# Properties predicted by machine learning for materials that may not exist (not first-principles results)

At the ML-r²SCAN level, orthorhombic Cr3Ge (space group Pmmn) shows a phonon free energy at 1000 K of -337 meV atom⁻¹. At the ML-r²SCAN level, rhombohedral Fe8Nb3Sc (space group R3m) shows a phonon free energy at 1000 K of -334 meV atom⁻¹. At the ML-r²SCAN level, Mg6Ga5Pt5Au4 (space group C2/m) shows a phonon free energy at 1000 K of -443 meV atom⁻¹. According to ML-r2SCAN+rVV10, SrMnInS3 (space group P21/m) has a phonon free energy at 1000 K of -425 meV atom⁻¹. At the ML-r²SCAN level, tetragonal Cu2Na2O3 (space group I4_1/amd) shows a phonon free energy at 1000 K of -261 meV atom⁻¹. At the ML-r2SCAN+U level, BaCuFeO3 (space group I4/mmm) shows a phonon free energy at 1000 K of -302 meV atom⁻¹. At the ML-r²SCAN level, Sb2GaN3 (space group C2/c) shows a phonon free energy at 1000 K of -256 meV atom⁻¹. At the ML-r²SCAN level, C3BiH9 (space group Pbcm) shows a phonon free energy at 1000 K of 21 meV atom⁻¹. According to ML-r2SCAN+rVV10, triclinic In6S13Sn4 (space group P1) has a phonon free energy at 1000 K of -414 meV atom⁻¹. According to ML-r²SCAN, orthorhombic Ir2Mn3PtScZn (space group Pmmm) has a phonon free energy at 1000 K of -392 meV atom⁻¹. According to ML-r²SCAN, NaGaMo2O8 (space group C2/c) has a phonon free energy at 1000 K of -229 meV atom⁻¹. At the ML-r2SCAN+rVV10 level, monoclinic Se3Th (space group P2_1/m) shows a phonon free energy at 1000 K of -472 meV atom⁻¹. According to ML-r²SCAN, rhombohedral Al2HfO7Si (space group R3) has a phonon free energy at 1000 K of -130 meV atom⁻¹. According to ML-r2SCAN+rVV10, monoclinic AsB3Te3 (space group Cm) has a phonon free energy at 1000 K of -270 meV atom⁻¹. According to ML-r²SCAN, trigonal O6PbSrW (space group P-31c) has a phonon free energy at 1000 K of -262 meV atom⁻¹. According to ML-r²SCAN, hexagonal Ca3MnP3 (space group P6_3/m) has a phonon free energy at 1000 K of -353 meV atom⁻¹.